Estimated by a model fitted to DFT

When a film of Fm-3m holmium monotelluride (100) on P6_3/mmc palladium monotelluride (10-10) is calculated with ML-predicted r2SCAN+rVV10, the W_sep is 1.1 J m⁻².
We ran ML-predicted r2SCAN+rVV10 on a film of Fm-3m iridium (100) on Pnma Sr3GeO (010) (remark: this method failed a lab check: work of separation) and found that its W_sep is 2.1 J m⁻².
When Pm-3m YPd3(100) on Fm-3m TiC(100) is calculated with ML-predicted r2SCAN+rVV10, the W_sep is 2.5 J m⁻².
When a film of Fm-3m cobalt disilicide (110) on R-3 ZnPtF6 (01-12) is calculated with ML-predicted r2SCAN+rVV10 (remark: this method failed a lab check: work of separation), the W_sep is 1.5 J m⁻².
When a film of Pm-3m MgPd (110) on Fm-3m actinium (111) is calculated with ML-predicted r2SCAN+rVV10, the W_sep is 2 J m⁻².
When a film of R-3c lanthanum aluminate (10-14) on F-43m indium antimonide (110) is calculated with ML-predicted r2SCAN+rVV10, the W_sep is 0.7 J m⁻².
When a film of P-6m2 molybdenum phosphide (0001) on P4_2/nmc Nb4O5 (201) is calculated with ML-predicted r2SCAN+rVV10, the W_sep is 3.9 J m⁻².
When a film of Pnma iron carbide (010) on Pm-3m LaZn (110) is calculated with ML-predicted r2SCAN+rVV10, the W_sep is 2.6 J m⁻².
When a film of P4/nmm thorium oxysulfide (001) on Pna2_1 bismuth indate (100) is calculated with ML-predicted r2SCAN+rVV10, the W_sep is 0.9 J m⁻².
When a film of Fm-3m gold (110) on Pm-3n V3Ge (110) is calculated with ML-predicted r2SCAN+rVV10, the W_sep is 4.2 J m⁻².
When a film of Pnma germanium selenide (100) on Pnnm platinum dioxide (100) is calculated with ML-predicted r2SCAN+rVV10, the W_sep is 1.8 J m⁻².
We ran ML-predicted r2SCAN+rVV10 on a film of Fm-3m iridium (110) on Fm-3m Co2FeAl (100) and found that its W_sep is 5.1 J m⁻².
We ran ML-predicted r2SCAN+rVV10 on Fm-3m Li2Te(110) on F-43m GaP(110) and found that its W_sep is 0.5 J m⁻².
When a film of I-42d cadmium tin phosphide (100) on Pnnm osmium diantimonide (010) is calculated with ML-predicted r2SCAN+rVV10, the W_sep is 1.1 J m⁻².
When P6/mmm LaZn5(0001) on Im-3m Ta(111) is calculated with ML-predicted r2SCAN+rVV10, the W_sep is 3.6 J m⁻².
We ran ML-predicted r2SCAN+rVV10 on a film of Fm-3m gold (111) on Fd-3m zinc gallate (111) (remark: this method failed a lab check: work of separation) and found that its W_sep is 1.7 J m⁻².